Estimates, from a fitted model

# ML-estimated band gap [eV]; ML-estimated θ_D [K]
CuMgSbSe₃ = 1.15 227
Rb₂AsH₄.₂₅F₀.₇₅O₆ = 5.39 267
Zr₂SBr₂Cl₈ = 2.80 156
MgGeAs2 = 1.49 296
Cd3Ga2S6 = 2.87 234
Tl₅Hg₂I₄BrCl₄ = 2.60 100
Cs₀.₄Ba₀.₆HgSbSe₃ = 1.69 139
Lu2O2(CN2) [P-3m1] = 4.86 294
Os0.7Ru0.3AsS [P21/c] = 1.13 433
Ge₁₇Mg₁₂B₈O₅₈ = 5.60 583
La₅Pd₁.₈₈Cu₀.₁₂O₁₂ [C2/m, #12] = 1.57 355
K₄Al₆P₄PtSe₂₂ = 2.10 184
SnS0.3O1.7 [P42/mnm] = 2.95 453
K₈C₁₆Br₂S₂O₂ [P2₁/c, #14] = 3.19 229
Na₃PrV₂O₈ = 3.45 383
Nd₀.₂Er₀.₈Zn₃P₃ = 0.71 349
CuLuTe2 = 0.92 186
CaPrAgS₃ = 2.52 278
BaNbN₂O = 1.87 347
CaLa₂O₀.₂S₃.₈ = 2.83 290
Zn6CrPbBr2O9 = 2.55 296
CdAs0.8P3.2 = 0.97 287
Fe₁.₈Co₁.₂Sn₂S₂ = 0.16 343
ZnFe₁.₁Ga₀.₉O₄ = 2.28 558